Estimated by a model fitted to DFT

Q: What does ML-estimated r²SCAN+rVV10 give for the P4/mmm BaNb₄O₆(100)/Fm-3m CaS(100) interface (remark: this method failed a lab check: work of separation)?
A: The W_sep is 1.25 J m-2.

Q: What does ML-estimated r²SCAN+rVV10 give for the Fm-3m Pt(111)/Cmmm BiTi₈O₇(010) interface?
A: The W_sep is 3.62 J m-2.

Q: What does ML-estimated r²SCAN+rVV10 give for the Fm-3m K₂Se(111)/Cmcm BaPdS₂(110) interface?
A: The W_sep is 0.45 J m-2.

Q: What does ML-estimated r²SCAN+rVV10 give for the P6₃/mcm Sc₅Ge₃(10-10)/F-43m GaAs(110) interface (remark: this method failed a lab check: work of separation)?
A: The W_sep is 2.09 J m-2.

Task: estimate the ML-estimated r²SCAN+rVV10 result for the Fm-3m Au(110)/Cmcm CaPtO₃(110) interface (remark: this method failed a lab check: work of separation).
Answer: W_sep 1.89 J m-2

Task: estimate the ML-estimated r²SCAN+rVV10 result for Pnma SrRuO3(010) on Fm-3m Ag(100).
Answer: W_sep 1.81 J m-2

Task: estimate the ML-estimated r²SCAN+rVV10 result for P-3m1 Co2AlSi2(01-11) on F-43m CuI(100) (remark: this method failed a lab check: work of separation).
Answer: W_sep 0.78 J m-2

Q: What does ML-estimated r²SCAN+rVV10 give for P6/mmm CoSn(20-21) on Fm-3m Au(111)?
A: The W_sep is 2.22 J m-2.

Q: What does ML-estimated r²SCAN+rVV10 give for the P6₃/mmc Zn(0001)/Fm-3m PbTe(111) interface (remark: this method failed a lab check: work of separation)?
A: The W_sep is 0.47 J m-2.

Task: estimate the ML-estimated r²SCAN+rVV10 result for the C2/m TaAs₂(10-1)/Pm-3m HoTl(111) interface.
Answer: W_sep 2.3 J m-2

Q: What does ML-estimated r²SCAN+rVV10 give for Pnma Nb2C(100) on P-3m1 HfS2(0001) (remark: this method failed a lab check: work of separation)?
A: The W_sep is 1.86 J m-2.

Q: What does ML-estimated r²SCAN+rVV10 give for the P4/mmm CuAu(110)/R3m Sb₂TeSe₂(0001) interface (remark: this method failed a lab check: work of separation)?
A: The W_sep is 0.95 J m-2.